Estimates from a network trained on simulations for real and hypothetical materials (not calculations).

Ag2HgGeTeSe3 (P1), neutral Ag vacancy, Ag-rich by ML-DFT (r2SCAN) => formation enthalpy 0.43 eV
Sr6In5Sn (Cmmm, #65), neutral strontium vacancy (VSr), under strontium-rich conditions by ML-DFT (r2SCAN) => formation enthalpy 1.97 eV
TlCeOBr4 (C2, #5), neutral bromine vacancy (VBr), under bromine-rich conditions by ML-r2SCAN+rVV10 => formation enthalpy 0.92 eV
Sr4Nb5Ga5O18 (P4/mmm, #123), neutral oxygen vacancy (VO), under oxygen-rich conditions by ML-DFT (r2SCAN) => formation enthalpy 4.75 eV
ordered Hg0.25Zn0.75Se (P-43m, #215), neutral zinc vacancy (VZn), under zinc-rich conditions by ML-DFT (r2SCAN) => formation enthalpy 3.30 eV
HgCdOS (Pca2_1, #29), neutral cadmium vacancy (VCd), under cadmium-rich conditions by ML-DFT (r2SCAN) => formation enthalpy 3.38 eV
Mo10C7 (C2/m, #12), neutral molybdenum vacancy (VMo), under molybdenum-rich conditions by ML-DFT (r2SCAN) => formation enthalpy 1.64 eV
Mn5Sn3 (R3m, #160), neutral manganese vacancy (VMn), under manganese-rich conditions by ML-DFT (r2SCAN) => formation enthalpy 0.16 eV
RaTi4O6 (P4/mmm, #123), neutral oxygen vacancy (VO), under oxygen-rich conditions by ML-DFT (r2SCAN) => formation enthalpy 6.07 eV
SrIn2S4 (strontium thioindate) (Fddd, #70), neutral indium vacancy (VIn), under indium-rich conditions by ML-r2SCAN+rVV10 => formation enthalpy 4.68 eV
Cr5Ir2O12 (C2/m), neutral O vacancy, O-rich by ML-r2SCAN+rVV10 => formation enthalpy 3.71 eV
Na7Cd5 (C2/m), neutral Na vacancy, Na-rich by ML-DFT (r2SCAN) => formation enthalpy 0.51 eV
Zr2Co (I4/mcm, #140), neutral zirconium vacancy (VZr), under zirconium-rich conditions by ML-DFT (r2SCAN) => formation enthalpy 2.87 eV
CdSrHfNbO6 (F-43m, #216), neutral oxygen vacancy (VO), under oxygen-rich conditions by ML-DFT (r2SCAN) => formation enthalpy 5.81 eV
Dy3Sc3Fe2Ge6 (C2/m), neutral Fe vacancy, Fe-rich by ML-DFT (r2SCAN) => formation enthalpy 0.69 eV
Y4PdS3 (Cmmm), neutral Pd vacancy, Pd-rich by ML-DFT (r2SCAN) => formation enthalpy 1.88 eV
Pb3CdMn4O14 (R-3m, #166), neutral oxygen vacancy (VO), under oxygen-rich conditions by ML-r2SCAN+U => formation enthalpy 0.43 eV
AgPd3Se4 (P42/m), neutral Se vacancy, Se-rich by ML-DFT (r2SCAN) => formation enthalpy 2.31 eV
Cu2ZrAl (Fm-3m, #225), neutral zirconium vacancy (VZr), under zirconium-rich conditions by ML-DFT (r2SCAN) => formation enthalpy 1.20 eV
LaPd2Si (R-3m), neutral La vacancy, La-rich by ML-DFT (r2SCAN) => formation enthalpy 3.78 eV
Ca2GeN2 (Cmce, #64), neutral nitrogen vacancy (VN), under nitrogen-rich conditions by ML-DFT (r2SCAN) => formation enthalpy 1.69 eV
V5SiN2 (I4/mcm, #140), neutral nitrogen vacancy (Vac_N), under nitrogen-rich conditions by ML-DFT (r2SCAN) => formation enthalpy 2.95 eV
VZr2O3 (P-3m1, #164), neutral oxygen vacancy (Vac_O), under oxygen-rich conditions by ML-DFT (r2SCAN) => formation enthalpy 5.55 eV
K2Cu2NpSe4 (C2/m), neutral Np vacancy, Np-rich by ML-r2SCAN+rVV10 => formation enthalpy 5.90 eV
La4Pt3S (P6_3/mmc, #194), neutral platinum vacancy (VPt), under platinum-rich conditions by ML-DFT (r2SCAN) => formation enthalpy 2.47 eV
Ba2MgMn3N4 (P-6m2), neutral N vacancy, N-rich by ML-DFT (r2SCAN) => formation enthalpy 2.10 eV
Ba2V3As2O2 (Immm, #71), neutral oxygen vacancy (Vac_O), under oxygen-rich conditions by ML-DFT (r2SCAN) => formation enthalpy 5.77 eV
CoBiIr2 (Ia-3, #206), neutral cobalt vacancy (VCo), under cobalt-rich conditions by ML-DFT (r2SCAN) => formation enthalpy 0.35 eV
MgTa2N4 (P-3m1, #164), neutral nitrogen vacancy (VN), under nitrogen-rich conditions by ML-DFT (r2SCAN) => formation enthalpy 2.72 eV
SnSbSe2Cl (Pnma, #62), neutral chlorine vacancy (VCl), under chlorine-rich conditions by ML-r2SCAN+rVV10 => formation enthalpy 2.71 eV
ZnSc2GeO6 (R3, #146), neutral zinc vacancy (VZn), under zinc-rich conditions by ML-DFT (r2SCAN) => formation enthalpy 6.39 eV
SmNiC2 (Amm2, #38), neutral carbon vacancy (VC), under carbon-rich conditions by ML-DFT (r2SCAN) => formation enthalpy 1.70 eV